Surrogate-model predictions

rutile SnO2 (space group P42/mnm), Cl on O's site next to a vacancy of Sn by estimated DFT-HSE06 (remark: shallow levels aren't counted) => charge-state transition level (-1/-2) referenced to the VBM 2.2 eV
rhombohedral LaAlO3, Co_i-V_O complex by surrogate DFT-HSE06 (remark: shallow levels aren't counted) => charge-state transition level (+2/+1) referenced to the VBM 3.49 eV
sapphire (Al2O3), Mo_Al-Cl_O complex by ML-DFT-HSE06 => binding energy (Fermi level at the valence band maximum, positive if bound) -1.08 eV
tetragonal ZrO2 (space group P42/nmc), S interstitial migration, q=0 by surrogate DFT-r2SCAN => migration barrier 0.94 eV
InGaZnO4 (space group P2/m), V_O-Ba_Zn complex, ordered alloy phase by estimated DFT-HSE06 (remark: shallow levels aren't counted) => charge-state transition level (+2/0) under the CBM 0.38 eV
zinc-blende CdTe (space group F-43m), diffusion of Cd-site Re via Cd vacancies, q=0 by estimated DFT-HSE06 => migration barrier 1.85 eV
4H-SiC, C_i-Sn_C complex by ML-predicted DFT-HSE06 (remark: shallow levels aren't counted) => charge-state transition level (+2/+1) referenced to the VBM 1.37 eV
wurtzite GaN, Y_Ga-Y_Ga complex by ML-predicted DFT-HSE06 => binding energy ((Y_Ga-Y_Ga)[0] from Y_Ga[0] + Y_Ga[0], positive if bound) -0.11 eV
cuprite Cu2O (space group Pn-3m), Mo interstitial migration, q=+3 by ML-DFT-r2SCAN => migration barrier 0.9 eV
zinc-blende GaSb (space group F-43m), Ta on Ga's site next to interstitial vanadium (V, which isn't a vacancy) by ML-predicted DFT-HSE06 => binding energy (neutral defects, positive if bound) 0.34 eV
diamond-cubic C (space group Fd-3m), Ru interstitial migration, q=+2 by ML-estimated DFT-r2SCAN => migration barrier 3.61 eV
Sc2O3 (space group Ia-3), Be migration by the vacancy mechanism, bixbyite, on Sc's site, paired with a vacancy of Sc, charge -4 by ML-estimated DFT-r2SCAN => migration barrier 1.93 eV
diamond cubic Si (space group Fd-3m), interstitial Fe next to interstitial Mn by ML-predicted DFT-HSE06 => binding energy (Fermi level in the middle of the gap, positive if bound) 0.46 eV
rutile TiO2, N_O-Cu_Ti complex by estimated DFT-HSE06 (remark: shallow levels aren't counted) => charge-state transition level (+1/-3) referenced to the VBM 1.87 eV
c-In2O3, Ti_In-Ag_In complex by estimated DFT-HSE06 => binding energy (Fermi level in the middle of the gap, positive if bound) 0.88 eV
beta-Si3N4, Na_Si-As_N complex by estimated DFT-HSE06 (remark: shallow levels aren't counted) => charge-state transition level (-1/-2) referenced to the VBM 3.12 eV